formula	symmetry	theory	remark	highest phonon wavenumber at q = 0 (without LO–TO splitting) [cm⁻¹]
FeNaSbO₄	Pnma, orthorhombic	ML-r2SCAN+U	without LO-TO splitting	726
lead tetrafluoride	P4₂/mnm, tetragonal	ML-r2SCAN+U+rVV10	without LO-TO splitting	605
Hf₂LuYO₇	C2, monoclinic	ML-r2SCAN	without LO-TO splitting	771
Bi₂SiTe₄	P3̄, trigonal	ML-r2SCAN	without LO-TO splitting	401